Machine-learning estimates, not calculations

* 4H-SiC in P6_3mc, Co_i migration, +1 charge state: ML-predicted HSE06 hybrid DFT migration barrier 2.2 eV
* HfZrO4 in Pc, tungsten-scandium pair (W_Hf–Sc_Hf), alloy with ordered site occupancy: ML-predicted HSE06 hybrid DFT binding energy (positive if they attract) (Fermi level at the host's own trapped hole's level) -0.01 eV